Task: estimate the ML-r²SCAN+rVV10 result for Cs6Mg3P6Se2S18 in Cmc21.
Answer: valence-band hole effective mass 5.0 m₀